According to ML-r2SCAN+rVV10 with HSE06 band edges, an AuZn(110)/cubic C(110) Schottky contact (remark: this method failed a lab check) has an Ec − EF at the interface of 4.20 eV.
According to an ML model of a dielectric-dependent hybrid + SOC, the KSb0.5Ta0.5O3–Pb0.5Sr0.5TiO3 heterointerface grown on NdGaO3(001) (remark: this method failed a lab check) has a conduction band offset ΔEc (positive if lower in KTa0.5Sb0.5O3) of -1.28 eV.
According to ML-DFT (r2SCAN), AuSn4 in Ccce has a predicted bandgap of 0.00 eV.
According to ML-r2SCAN+rVV10 with HSE06 band edges, TiAl(101) bonded to WO3(010) has an Ec − EF at the interface of -0.15 eV.
According to an ML model of a learned potential, amorphous Ge22As9Se69 has a density ρ of 3.95 g/cm³.
According to ML-r2SCAN+rVV10, Co32Sb18Sc41Si9 amorphous alloy (remark: a learned potential made the glass) has a density ρ of 5.41 g/cm³.
According to ML-r2SCAN+rVV10, the (01-12) surface of Bi2S3 in R-3m has an ionisation energy of 5.63 eV.
According to ML-DFT (r2SCAN), PS5Sc7 in Cmcm has a plasma frequency of 2.42 eV.
At the ML-DFT (r2SCAN) level, Ga4Mn2PbRu2Zr2 in P-42m shows a K0 of 115 GPa.
According to ML-DFT (r2SCAN), V13W3 in Cmme has a formation energy of -0.02 eV per atom.
At the ML-DFT (r2SCAN) level, S5Sb4Te in Pmn2_1 shows an average linear thermal expansion coefficient at 300 K of 19.1 10⁻⁶/K.
According to ML-DFT (r2SCAN), an isolated Se solute atom in Ge in I4_1/amd has an enthalpy of solution from the pure element of 0.21 eV.
According to ML-r2SCAN+rVV10, HgOsO4 in C2/c has a shear modulus of elasticity of 18.1 GPa.
According to ML-r2SCAN+U and HSE06, BiSn(AsO4)2 in C2 has an optical permittivity ε_opt of 3.84.
At the ML model of the study of adsorption in HSE06+D4 (starting from r2SCAN's structures) level, the (31-1) surface of C3Hf2V2 in C2/m shows an energy of adsorption of CO from the D4-corrected HSE06 hybrid functional of -2.58 eV.
According to ML-r2SCAN+rVV10, Ba2Ag6BiSb in C2/m has a formation energy of -0.34 eV per atom.